Machine-learned estimates follow: all values approximate what the named method would give, and none is a calculation or measurement. Some random noise has been added.

The entry for one B atom in place of a host Hf atom next to one Si atom in place of a host O atom in polar orthorhombic HfO2 records the surrogate HSE06 binding energy (separated minus paired, all defects neutral) as 3.6 eV.
For the nearest-neighbour configuration of the Mo adatom and an adsorbed B atom in monolayer MoSe2, the pair dissociation energy (energy needed to split the neutral pair into isolated neutral defects) expected from surrogate HSE06 is 0.8 eV.
Modelling one Cl atom in place of a host O atom as a nearest neighbour of one Cl atom in place of a host O atom in quartz-type GeO2 with surrogate HSE06, one finds that the binding energy (cost of moving the two defects far apart, all species neutral) is 0.0 eV.
The pair binding strength (energy by which the neutral pair lies below its separate neutral constituents) that surrogate HSE06 assigns to a defect pair in orthorhombic Si2N2O with the Na-on-N substitution next to Ga at a site normally held by Si is 2.4 eV.
Based on surrogate HSE06, the neutral-pair binding energy (positive when the pair is more stable than its separate neutral parts) for Y2O3 (Ia-3) with an interstitial Cl atom sitting right next to an interstitial F atom is estimated at 0.26 eV.
Our surrogate HSE06 estimate of the pair binding energy (neutral charge states, negative if unbound) for the 1NN complex of substitutional Ni on the Zn site with one Mn atom in an interstitial position in wurtzite ZnO is about 2.2 eV.
Within the surrogate HSE06 approximation, the binding energy for the product of the Cu adatom falling into an empty Te lattice site in monolayer MoTe2 (remark: all defects neutral) takes the value about 1.9 eV.
Entry for Sb on the Ca sublattice and the P_F substitutional defect side by side in CaF2 (Fm-3m): surrogate HSE06 binding energy (cost of moving the two defects far apart, all species neutral) = 4.8 eV.
Surrogate HSE06 predicts the binding energy (drop in energy from two distant neutral defects to one neutral pair) for the vanadium adatom as a nearest neighbour of Sb occupying one Se site in monolayer WSe2 to be 2.0 eV.
If you need the neutral-pair binding energy (positive when the pair is more stable than its separate neutral parts) for N substituting for O next to the P-on-Zn substitution in wurtzite ZnO, surrogate HSE06 gives about 3.1 eV.
The surrogate HSE06 functional places the pairwise binding energy for Sc at an interstitial site adjacent to substitutional Ca on the Al site in AlN (remark: all defects neutral) at 5.5 eV.
Q: What is the surrogate HSE06 binding energy (cost of moving the two defects far apart, all species neutral) for the nearest-neighbour configuration of the Pt interstitial and one Cd atom in place of a host Ca atom in CaF2 (Fm-3m)? A: about 2.2 eV.
The predicted neutral-pair binding energy (positive when the pair is more stable than its separate neutral parts) for a complex of substitutional Cd on the B site and a vacancy on the B sublattice at nearest-neighbour separation in cubic BN, using surrogate HSE06, is 2.87 eV.
